# Neural-network predictions for real and hypothetical materials (not first-principles results)

Formula  Space group  Case  Functional  Remark  Result
GaAlHf  P-6m2  -  ML-r2SCAN  -  B0 120 GPa
SrZrO3/SrGeO3 interface, (001) orientation, at the in-plane lattice constant of NdGaO3  -  -  an ML model of a dielectric-dependent hybrid+SOC  this method failed a lab check  valence band offset Ev(SrZrO3) − Ev(SrGeO3) -0.39 eV
Al2LaAs3  P1  As vacancy  ML-DD-RSH-CAM  further charges may be stable  acceptor ionization energy (0/−) 0.83 eV
CuAsSe  Pnma  (001) surface  ML-r2SCAN  -  vacuum work function 5.02 eV
I4/mcm Mo5Si3(101) on C2/m AlNbO4(110)  -  -  ML-r²SCAN+rVV10  this method failed a lab check  interfacial work of separation 1.67 J/m2
TaPbSb  Pnma  -  ML-r2SCAN  -  B0 89 GPa
Cu3VSe4  P-43m  interstitial H  ML-HSE06  further charges may be stable  (+/0) charge transition level above the VBM 0.33 eV
Be (0001)/ZrO2 (110) (polar orthorhombic hafnia type) interface  -  -  ML-r²SCAN+rVV10 with HSE06 band edges  -  n-type Schottky barrier 1.68 eV
PdS2 monolayer/PtTe  -  -  ML-r²SCAN+rVV10  -  work of separation without relaxation 0.32 J/m2
ZnRbKO2  I-4  -  ML-r2SCAN  -  static dielectric constant 10.3
PbI2 monolayer/Ru (11-20)  -  -  ML-r²SCAN+rVV10  -  work of separation without relaxation 1.76 J/m2
ScMnCuO4  Cm  -  ML-r²SCAN+U  -  ΔEf -2.34 eV atom⁻¹
LaLu0.5Sc0.5O3/PbHfO3 interface, (001) orientation, at the in-plane lattice constant of KTaO3  -  -  an ML model of a dielectric-dependent hybrid+SOC  this method failed a lab check  conduction band offset Ec(PbHfO3) − Ec(LaSc0.5Lu0.5O3) -2.91 eV
amorphous Ta0.6Sm0.4O2.1 on monolayer WS2  -  -  ML-r²SCAN with hybrid band edges  a learned potential made the glass; this method failed a lab check; 4f levels left out  conduction band offset Ec(Ta0.6Sm0.4O2.1) − Ec(WS2) 1.59 eV
ZnP2  P43212  substitutional C on the P site, growth conditions most conducive to defect formation  ML-r²SCAN with HSE06 band edges  further charges may be stable  energy of defect formation with the Fermi level at the gap centre 1.94 eV
WMg3N4  Pmn21  -  ML-r2SCAN  -  ΔEf -1.09 eV atom⁻¹
Co5Ta4As5  I-4  interstitial H, growth conditions most conducive to defect formation  ML-r²SCAN with HSE06 band edges  further charges may be stable  energy of defect formation with the Fermi level at the gap centre 0.94 eV
amorphous 76ZnO–17In2O3–7SnO2 (mol%)  -  -  ML-r²SCAN+rVV10  a learned potential made the glass  Young's modulus of elasticity 101 GPa
Li  I4/mmm  dilute Tb solute  ML-r2SCAN  -  enthalpy of solution from the pure element 0.70 eV
GaTeS  Pbca  -  ML-HSE06  -  predicted energy gap 1.43 eV
ordered Mg0.2Zn0.8Se  P3m1  neutral Mg vacancy, Mg-rich  ML-r2SCAN  -  formation enthalpy 4.99 eV
CrSiO2  I41/amd  (001) surface  ML-r2SCAN  -  vacuum work function 4.09 eV
ZrMn  Fd-3m  -  ML-r2SCAN  -  B0 82 GPa
Sn3Ti2Hf3O16  I-42m  -  ML-r2SCAN  -  ΔEf -2.91 eV atom⁻¹
GaNi2Zr2Te  I-42d  -  ML-HSE06 with spin-orbit coupling  -  predicted energy gap 0.08 eV
Gd2GeO5  C2/c  Gd and Ge on each other's sites, charge: 0  ML-r2SCAN  -  antisite pair formation energy (nearby sites) 3.72 eV
HfZrTaN2  Amm2  neutral N vacancy, N-rich  ML-r2SCAN  -  formation enthalpy 3.46 eV
bilayer PdI2O6  -  -  ML-r²SCAN+rVV10  this method failed a lab check  work of adhesion 0.803 J/m2
Cd2Zn2Mg3Te7  Cmc21  (112) surface  ML-r²SCAN+rVV10  -  surface energy per unit area 0.41 J/m2
Mo3Au electrode on a-ZrO2  -  -  ML-r2SCAN  a learned potential made the glass; this method failed a lab check  WF_eff 4.18 eV
a-Pb0.9Sc0.1O1.95/GaN interface  -  -  ML-r²SCAN with hybrid band edges  a learned potential made the glass; this method failed a lab check  conduction band offset Ec(Pb0.9Sc0.1O1.95) − Ec(GaN) 0.08 eV
ordered Ni2In0.5Ga0.5  Pmc21  -  ML-r2SCAN  -  ΔEf -0.18 eV atom⁻¹